Machine-learning estimates, not calculations

w-aluminum nitride, C_{N}-I_{N} associate by ML-predicted HSE06 → E_bind (positive = bound) for neutral pair from neutral constituents 3.51 eV
β-silicon nitride (#176), V_{N}-Cr_{i} associate by estimated HSE06 → E_bind (positive = bound) for V_{N}• + Cr_{i}• -> (V_{N}-Cr_{i})•• 1.16 eV